Estimated by a model fitted to DFT

P6/mmm ThIr5(10-10) on P-3m1 ZrSe2(0001) was studied in estimated r²SCAN+rVV10 (remark: this method failed a lab check: work of separation), where its work of separation (WoS) equals 1.93 J/m².
β-Co(110) grown on Co2MnSi(111) was studied in estimated r²SCAN+rVV10, where its work of separation (WoS) equals 5.13 J/m².
BaMg2As2(0001) grown on LaOF(100) was studied in estimated r²SCAN+rVV10, where its work of separation (WoS) equals 1.31 J/m².
Within estimated r²SCAN+rVV10, Ti(10-10) grown on YSe(100) is found to have a work of separation (WoS) of 2.08 J/m².